Rough figures, taken from calculations and perturbed at random

- c-Si, N atom occupying a Si site beside an Au_Si substitution: approximate HSE06 binding energy (positive if they attract) (Au_Si(0) + N_Si(0) → Au_Si–N_Si(0)) 1.3 eV